BeClF2Gd7I12 (P-1) by ML-r²SCAN+rVV10 → estimated energy band gap 0.5 eV
Ac4BrO8SbSi2 (P21/m) by ML-r²SCAN+rVV10 → CBM effective mass 1.1 m_0
Cu12Mg5Ni3Sc16 (Pc) by ML-r²SCAN, quasi-harmonic to first order → average linear CTE at 300 K (r2SCAN) 13 ppm/K
a-Pr0.6Al0.4O1.5/4H-SiC gate stack by ML-r²SCAN with hybrid band edges (remark: a learned potential made the glass; this method failed a lab check; 4f levels left out) → CBO (insulator relative to the semiconductor) 0.6 eV
RbMnGaF6 (P312) by ML-r²SCAN+U → estimated energy band gap 3.8 eV
I4/mmm In(101) on Cmce CoGe2(110) by ML-r²SCAN+rVV10 (remark: this method failed a lab check) → ideal work of separation 1.9 J/m2
strontium zincate (SrZnO2) (Pnma), Dy_Sr center by ML-DFT-HSE06 (remark: further charges may be stable; 4f levels left out) → (0/+1) level relative to the valence band maximum 3.8 eV
Zr10Sc9Pt3C11 (I4) by ML-DFT-r2SCAN → E_form -0.9 eV per atom